* LiPb₂YCl₈ (lithium lead yttrium chloride) (P2/m, #10): ML-r²SCAN+rVV10 hole density of states mass 1.79 m_e
* BaCaPdF₆ (barium calcium palladium fluoride) (C2, #5): ML-r2SCAN hole density of states mass 21.8 m_e
* Cd₂₄H₃₂N₂NiO₁₀ (P1̄, #2): ML-r²SCAN+rVV10 hole density of states mass 3.57 m_e
* Rh₂Se₂BrCl (Cm, #8): ML-r²SCAN+rVV10 hole density of states mass 2.63 m_e
* CrTlP₂Se₆S (C2, #5): ML-r²SCAN+rVV10 hole density of states mass 2.68 m_e
* Zn12H14ClN3 (P-1): ML-r²SCAN+rVV10 hole density of states mass 2.87 m_e
* Cd₃MnBr₈ (cadmium manganese bromide) (R32, #155): ML-r²SCAN+U+rVV10 hole density of states mass 4.5 m_e
* GdAl₃B₄S₁₂ (R32, #155): ML-r2SCAN hole density of states mass 3.81 m_e
* lithium dysprosium tungstate (I4̄, #82): ML-r2SCAN hole density of states mass 7.1 m_e
* Fe₂O₃H (P1, #1): ML-r²SCAN+U hole density of states mass 8.7 m_e
* Au₂WMoMg₃O₁₀ (C2/m, #12): ML-r2SCAN hole density of states mass 2.77 m_e
* FrAcSe₂ (francium actinium selenide) (R3̄m, #166): ML-HSE06 with spin–orbit coupling hole density of states mass 3.24 m_e
* GeCoPaO₆ (P3̄1c, #163): ML-r2SCAN hole density of states mass 6.9 m_e
* NiCd₃C₄O₁₂ (R3̄, #148): ML-r2SCAN hole density of states mass 5.5 m_e
* lanthanum pyrosilicate (Fd3̄m, #227): ML-r2SCAN hole density of states mass 5.6 m_e
* Li2BeGeP2 (P3m1): ML-r2SCAN hole density of states mass 1.08 m_e
* ZnBe₃Se₄ (zinc beryllium selenide) (R3m, #160): ML-r2SCAN hole density of states mass 1.52 m_e
* CaLiCsPo₂ (I4̄m2, #119): ML-r²SCAN+rVV10 hole density of states mass 2.89 m_e
* Mg₄Sb₄ICl₃O₈ (P1̄, #2): ML-r²SCAN+rVV10 hole density of states mass 3.70 m_e
* K2NaTiOF5 (I4mm): ML-r2SCAN hole density of states mass 13.7 m_e
* Na₂Co₂MnO₆ (sodium cobalt manganese oxide) (C2/m, #12): ML-r²SCAN+U hole density of states mass 8.2 m_e
* Rb2LiCoH6 (P-3m1): ML-r2SCAN hole density of states mass 44 m_e
* NbNiGa (F-43m): ML-r2SCAN hole density of states mass 1.84 m_e
* Cs₄TaNb₃Br₂₄ (cesium tantalum niobium bromide) (Cm, #8): ML-r²SCAN+rVV10 hole density of states mass 5.2 m_e